Properties predicted by machine learning for materials that may not exist (not simulated directly)

LiYSiO4 (P-42m) by ML-HSE06 -> predicted energy gap 6.62 eV